In place of calculations or measurements, all entries below give a machine-learned model's estimate of what the named method would yield. Some random noise has been added.

Method: ML-HSE06; property: complex binding energy (sum of the two neutral formation energies minus that of the neutral pair); structure: a single Ag interstitial and interstitial N in adjacent positions in the fluorite CeO2 lattice; value: 2.0 eV.
Property: pairing energy (isolated neutral defects minus neutral pair, positive if bound); system: a pair of adjacent defects in polar orthorhombic HfO2 comprising the Au_i defect and an empty O lattice site; ML-HSE06 value: about 6.07 eV.
The total binding energy (energy released on assembling the neutral cluster from isolated neutral defects) obtained with ML-HSE06 for the In3BiV complex in silicon is 6.8 eV.
With exchange and correlation described by ML-HSE06, the association energy (energy released on pairing, with all species neutral) for an extra Sc atom on the monolayer adjacent to one C atom in place of a host S atom in monolayer WS2 is about 3.62 eV.
Applied to an interstitial Al atom at the interface between CuSe2 (relaxed from COD 4105298) and Si(001) (remark: an idealized interface), ML-r2SCAN gives the segregation energy (best interface site versus semiconductor bulk, negative values favour pile-up) as about -5.0 eV.
For the amorphous Y2O3/Si(001) interface with substitutional Ga on the Si site (remark: an idealized interface; a learned potential made the glass), ML-r2SCAN gives the segregation energy per atom (most stable interface position minus a position inside the semiconductor) as 0.1 eV.
Result for substitutional Se on the Si site at the interface that SiGe(110) forms with Tl (remark: an idealized interface), ML-r2SCAN level, segregation energy (negative when the best interface site is more stable than a site inside the semiconductor): about -2.69 eV.
The ML-HSE06 functional places the complex binding energy (sum of the two neutral formation energies minus that of the neutral pair) for the N-on-Mo substitution as a nearest neighbour of an adsorbed W atom in monolayer MoTe2 at 3.36 eV.
Turning to an extra H atom between lattice sites with a single Sc interstitial as its nearest neighbour in rutile TiO2, the ML-HSE06 neutral binding energy (referenced to the two isolated neutral defects, positive if pairing is favoured) amounts to 0.38 eV.
With ML-HSE06, the interstitial-to-cluster binding energy for a single Na interstitial bound to a vacancy with three Zn on neighbouring lattice sites in silicon (remark: all defects neutral) is 3.0 eV.
In this work, the minimum segregation energy (interface minus semiconductor interior, at the most favourable site) for substitutional Te at the junction of CuSe2 and Si(001) (remark: an idealized interface) at the ML-r2SCAN level is about -0.91 eV.
In ML-HSE06, the pair binding strength (energy by which the neutral pair lies below its separate neutral constituents) associated with a complex of interstitial Au and a single B atom replacing Zn at nearest-neighbour separation in ZnSe (F-43m) is about 2.09 eV.
According to ML-HSE06, the neutral binding energy (referenced to the two isolated neutral defects, positive if pairing is favoured) for an interstitial Mo atom and one Sr atom in place of a host Si atom side by side in silicon equals 2.54 eV.
